# Surrogate-model predictions for known or invented materials

| Compound | Symmetry | Method | Result |
|---|---|---|---|
| ScGaO3 | Pnma | ML-r²SCANh | heat of formation -2.97 eV atom⁻¹ |
| LiGeBO3 | Cc | ML-r2SCAN meta-GGA | estimated bandgap 3.71 eV |